Properties predicted by machine learning for real and hypothetical materials (not calculations):

With ML-r2SCAN+rVV10 with HSE06 band edges, we obtain for the 1T-TaS$_2$/monolayer PdSe$_2$ junction (remark: this method failed a lab check) an electron barrier of 1.43 eV.
With ML-HSE06 + spin-orbit coupling, we obtain for an Al$_{0.75}$In$_{0.25}$N/Ga$_{0.6875}$Al$_{0.3125}$N heterostructure, coherently strained to (0001)-oriented AlN (remark: this method failed a lab check) a hole barrier from the first layer into the second of 0.11 eV.
With ML-r²SCAN, we obtain for Ca2SeS (R-3m) an electronic permittivity of 4.82.
With ML-r²SCAN, we obtain for the (001) surface of Co3Al (Pmmn) an adsorption energy of O by r2SCAN of -0.59 eV.
Calculations on orthorhombic AlInN$_2$(100) [wurtzite (11-20)] on top of monoclinic Y$_2$MoO$_6$(010) with ML-r2SCAN+rVV10 with HSE06 band edges yield a valence offset (film less substrate) of 1.14 eV.
Calculations on Ho3Ga15Ag3Ir (P3m1) with ML-r²SCAN yield a plasma frequency of 3.60 eV.
Calculations on amorphous Sb-Ag-S-Se (29 at.% Ag, 17 at.% S and 9 at.% Se, balance Sb) with ML-r²SCAN (remark: a learned potential made the glass) yield a static dielectric constant of 31.0.
Calculations on Ca2FeCu7Ge2Pd5 (R3m) with ML-r²SCAN yield an energy of formation of -0.28 eV/atom.
With ML-HSE, we obtain for YAlAg2Te4 (R3) an estimated band gap of 1.90 eV.
Calculations on Al$_2$Cu$_2$HfPd$_2$Zr (No. 115) with ML-r²SCAN yield a plasma frequency of 3.91 eV.
With ML-r2SCAN+rVV10, we obtain for AsCdCl$_6$Rb (No. 146) a hole mass of 7.0 m_e.
Calculations on amorphous Ge-Sb-Sn-Se (27 at.% Sb, 25 at.% Sn and 11 at.% Se, balance Ge) with ML-r2SCAN with HSE06's shift (remark: a learned potential made the glass; this method failed a lab check) yield an estimated Tauc gap of 0.27 eV.